Surrogate-model predictions

- orthorhombic HfTe5 (010)/rhombohedral Th3N4 (0001) stack: surrogate r2SCAN+rVV10 (remark: this method failed a lab check: work of separation) interfacial work of separation 0.47 J/m2
- P21/c Co2Al9(001) on P63/mmc Ho(0001): surrogate r2SCAN+rVV10 interfacial work of separation 3.09 J/m2
- trigonal HfTe2 (0001)/tetragonal CuAu (110) stack: surrogate r2SCAN+rVV10 interfacial work of separation 0.9 J/m2
- chalcopyrite MgGeP2 (110)/monoclinic Cu2GeSe3 (010) stack: surrogate r2SCAN+rVV10 interfacial work of separation 1.56 J/m2
- Cmcm LaRh(001) on Fm-3m Rh2P(111): surrogate r2SCAN+rVV10 interfacial work of separation 2.68 J/m2
- F-43m ZnS(110) on I41/a BaWO4(001): surrogate r2SCAN+rVV10 interfacial work of separation 0.46 J/m2
- rhombohedral BaSnF6 (10-10)/cubic BN (110) stack: surrogate r2SCAN+rVV10 interfacial work of separation 0.95 J/m2
- orthorhombic SrSn (001)/trigonal ZrSe2 (0001) stack: surrogate r2SCAN+rVV10 (remark: this method failed a lab check: work of separation) interfacial work of separation 0.71 J/m2